{"compound": "crystalline Ti3Ag/amorphous ZrO2", "method": "ML-r²SCAN", "remark": "a learned potential made the glass; this method failed a lab check", "effective work function (EWF) [eV]": 3.6}
{"compound": "Cd3Tm", "space_group": "Cmcm", "method": "ML-r²SCAN", "enthalpy of formation [eV per atom]": -0.3}
{"compound": "rhombohedral KYS2 (0001) deposited on polar orthorhombic ZrO2 (110)", "method": "ML-r2SCAN+rVV10", "remark": "this method failed a lab check", "work of separation [J/m2]": 0.6}
{"compound": "trigonal MgBr2 (0001)/trigonal SrMg2As2 (10-11)", "method": "ML-r2SCAN+rVV10 with HSE06 band edges", "valence band offset ΔE_v (positive if lower in the substrate) [eV]": -4.4}
{"compound": "Pd6La2As", "space_group": "C2/m", "system": "Va_{La}×, La-rich", "method": "ML-r²SCAN", "E_f [eV]": 4.4}
{"compound": "(1 0 1) VBa2S4 surface", "space_group": "Pnma", "method": "ML-r²SCAN", "surface energy [J/m2]": 0.4}
{"compound": "Pa2Rb3K2CsF16", "space_group": "I-4m2", "method": "ML-r²SCAN", "remark": "without LO-TO splitting", "highest optical phonon frequency at Γ [cm⁻¹]": 508}
{"compound": "Bi24O32(BO4)(BO3)", "space_group": "R3", "method": "ML-r²SCAN", "predicted band gap E_g [eV]": 2.9}
{"compound": "Mo2SnO8", "space_group": "P-3m1", "method": "ML-r2SCAN+rVV10", "remark": "without LO-TO splitting", "highest optical phonon frequency at Γ [cm⁻¹]": 1016}
{"compound": "Zr2SbN", "space_group": "P6_3/mmc", "method": "ML-r²SCAN", "shear modulus G [GPa]": 75}
{"compound": "tetragonal Pt2Si (101)/cubic MnS (100) contact", "method": "ML-r2SCAN+rVV10 with HSE06 band edges", "remark": "this method failed a lab check", "electron barrier height [eV]": 1.7}
{"compound": "AgYMo2O8", "space_group": "C2/c", "method": "ML-HSE06", "predicted band gap E_g [eV]": 3.1}